| Crystal | Symmetry | Functional | Result |
|---|---|---|---|
| Ag₅U₂O₄F₉ | C2/c | ML-r²SCAN | single-crystal elastic constant C13 49 GPa |
| SrLaFeTaO₆ | Pc | ML-r²SCAN+U | mean sound velocity v_m 3.25 km/s |
| Mg₃GaN₃ | R3m | ML-HSE | predicted minimum direct band gap 2.15 eV |
| MgLu4N6 | Cmcm | ML-r²SCAN | imaginary relative permittivity (2nk) at 633 nm 2.8 |